Machine-learning estimates, not calculations

compound & method & remark & result \\
\hline
film of CoPt (001) on Nb (110) & estimated r2SCAN+rVV10 & - & interface separation energy 5.5 J/m² \\
Pm-3m BaSnO3(110) on F-43m GaSb(110) & estimated r2SCAN+rVV10 & - & interface separation energy 1.4 J/m² \\
film of MgI$_2$ (0001) on ThS$_2$ (001) & estimated r2SCAN+rVV10 & - & interface separation energy 0.3 J/m² \\
film of Nb (100) on Mg$_2$Si (110) & estimated r2SCAN+rVV10 & this method failed a lab check: work of separation & interface separation energy 2.6 J/m² \\
film of ScSi (111) on Pt (111) & estimated r2SCAN+rVV10 & - & interface separation energy 4.4 J/m² \\
Ir (111)/scheelite-structured SrMoO$_4$ (001) stack & estimated r2SCAN+rVV10 & this method failed a lab check: a work of adhesion's change between two substrates & work of interfacial separation per unit area 0.8 J/m² \\
Cmcm CrB(010) on I-42d MgGeAs2(100) & estimated r2SCAN+rVV10 & this method failed a lab check: work of separation & interface separation energy 3.2 J/m² \\
film of Ni$_2$Ge (001) on VP (10$\bar{1}$0) & estimated r2SCAN+rVV10 & - & interface separation energy 3.2 J/m² \\